Rough figures, taken from calculations and perturbed at random

- monoclinic HfO2 (space group P21/c), C on O's site next to interstitial Li: approximate DFT-HSE06 (remark: at or just beyond a band edge in HSE06) (3-/1-) CTL above the VBM 5.63 eV